Sr₄La₃GdCu₄Te₄Se₈ (space group #139) by ML-r2SCAN+rVV10 (remark: without LO-TO splitting) → highest-frequency Γ mode without LO–TO splitting 202 cm-1